Machine-learning estimates, not calculations

* SnO, Mo_int, q = 0, tetragonal: ML-r2SCAN migration energy 0.92 eV
* SiC [F-43m], Zr(Si) diffusing via V(Si) with charge 0, 3C: estimated r2SCAN energy barrier for diffusion (excluding formation) 5.29 eV
* LaAlO3 [R-3c], Sb atom at an interstitial site, q = +1, rhombohedral: estimated HSE06 migration barrier 1.1 eV
* Co, mobile interstitial N, hcp: ML-predicted r2SCAN migration barrier 1.12 eV
* LiTaO3, Sr atom at an interstitial site with charge +2, rhombohedral: ML-estimated HSE06 migration barrier 1.89 eV
* GaP, Zr atom at an interstitial site in charge state +1, zinc-blende: surrogate r2SCAN rate-limiting migration barrier 2 eV
* W [Im-3m], P_W bound to a nearest-neighbour W vacancy, bcc: ML-r2SCAN rate-limiting migration barrier 1.87 eV
* ZrN [Fm-3m], Cl_Zr-V_Zr pair, rock-salt: estimated r2SCAN kinetic barrier to long-range diffusion 3.4 eV
* zinc-blende AlAs, F_As bound to a nearest-neighbour As vacancy carrying total charge +1: ML-predicted r2SCAN migration barrier 2.55 eV
* NiSi [Pnma], vacancy-mediated In diffusion, orthorhombic, on Ni's site, paired with a vacancy of Ni: surrogate r2SCAN migration barrier 2.61 eV
* Ga2O3, interstitial N, q = -1, β-phase: estimated r2SCAN migration barrier 1.55 eV
* tetragonal ZrO2, interstitial As atoms in the +1 charge state: ML-HSE06 migration barrier 1.55 eV